A fitted model's guesses for real and hypothetical materials

When hexagonal CdS(112̄0) on top of hexagonal CdSe(101̄0) is calculated with ML-r2SCAN+rVV10 (remark: this method failed a lab check), the work of separation is 0.48 J/m².

We ran ML-r2SCAN+rVV10 on cubic Cu₂O(110) on top of TiO₂(101) (I4₁/amd) (remark: this method failed a lab check) and found that its work of separation is 1.12 J/m².

We ran ML-r2SCAN+rVV10 on cubic YbIn(111) on top of trigonal GaPO₄(0001), fit 2 (remark: this method failed a lab check) and found that its work of separation is 3.19 J/m².

When Fm-3m PbSe(100) on I41/amd Mg2NF(001) is calculated with ML-r2SCAN+rVV10 (remark: this method failed a lab check), the work of separation is 0.74 J/m².

We ran ML-r2SCAN+rVV10 on tetragonal TiGa₃(101) on top of tetragonal AgAlTe₂(101) (remark: this method failed a lab check) and found that its work of separation is 1.37 J/m².

When hexagonal Nb₃S₄(112̄0) on top of trigonal SrMg₂As₂(101̄1), fit 3 is calculated with ML-r2SCAN+rVV10 (remark: this method failed a lab check), the work of separation is 0.69 J/m².

We ran ML-r2SCAN+rVV10 on trigonal V₆C₅(0001) on top of tetragonal SnO₂(101) (remark: this method failed a lab check) and found that its work of separation is 3.99 J/m².

When rhombohedral NaHoS₂(101̄4) on top of cubic GaAs(110) is calculated with ML-r2SCAN+rVV10 (remark: this method failed a lab check), the work of separation is 0.55 J/m².

When Pnma Ir2Si(010) on Cmce Bi2TeO6(111) is calculated with ML-r2SCAN+rVV10 (remark: this method failed a lab check), the work of separation is 2.22 J/m².

When Pm-3n V3Si(100) on R-3m B(10-11) is calculated with ML-r2SCAN+rVV10 (remark: this method failed a lab check), the work of separation is 4.63 J/m².

We ran ML-r2SCAN+rVV10 on tetragonal Sn(100) on top of cubic InP(100), fit 3 (remark: this method failed a lab check) and found that its work of separation is 1.24 J/m².

When trigonal PtTe₂(0001) on top of hexagonal BN(0001) is calculated with ML-r2SCAN+rVV10 (remark: this method failed a lab check), the work of separation is 0.32 J/m².

We ran ML-r2SCAN+rVV10 on trigonal Te(101̄0) on top of hexagonal YGa₂(112̄0) (remark: this method failed a lab check) and found that its work of separation is 1.47 J/m².

We ran ML-r2SCAN+rVV10 on cubic TmN(100) on top of cubic PbSe(110) (remark: this method failed a lab check) and found that its work of separation is 0.68 J/m².

We ran ML-r2SCAN+rVV10 on Fm-3m Pb(100) on Cmcm Hf3AlN(001) (remark: this method failed a lab check) and found that its work of separation is 2.01 J/m².

We ran ML-r2SCAN+rVV10 on monoclinic ScNbO₄(110) on top of hexagonal CoSn(0001) (remark: this method failed a lab check) and found that its work of separation is 1.47 J/m².